Estimates, from a fitted model

For each compound: ML-estimated lattice constant c [ångströms]; ML-estimated coefficient of thermal conductivity [W/(m K)]
Li3NCl8 (space group I4/mmm): 11.91 1.1
Na3Ta3Ge2O13 (space group P-62m): 7.06 2.0
Ga8RhDy2 (space group P4/mmm): 10.87 29
Ge6RhTe2 (space group P-62m): 8.05 6.1
KNdBeAs2 (space group P-3m1): 9.55 2.6
AlNiNd3S7 (space group P63): 5.70 1.2
LaSb0.76Bi0.24Te (space group P4/nmm): 10.88 8
Y3Co0.075Ni0.425SiS7 (space group P63): 6.00 1.4
P2Ni3Se8 (space group P-3m1): 11.06 2.9
Mn0.9Li0.1Te (space group P63/mmc): 9.42 1.6